A fitted model's guesses for real and hypothetical materials (not calculations):

When an Os3Ti/a-SiO2 gate stack is calculated with ML-r2SCAN (remark: a learned potential made the glass; this method failed a lab check), the EWF is 4.24 eV.

We ran ML-r2SCAN on a crystalline PtMoN2/a-ZrO2 gate stack, interfacial oxygen 4.5 nm⁻² (remark: a learned potential made the glass; this method failed a lab check) and found that its EWF is 5.08 eV.

When Ba2MnZrS5 (P-1, triclinic) is calculated with ML-r2SCAN, the r2SCAN-calculated ε_inf is 6.25.

We ran ML-r2SCAN on NaInO(SO4) (C2/c, monoclinic) and found that its effective mass of holes is 3.14 m0.